Estimated by a model fitted to DFT

ML-estimated HSE06 gives Be-vacancy-assisted migration of Be-site W in wurtzite BeO (P63mc) (neutral charge state) a migration barrier of 2.79 eV.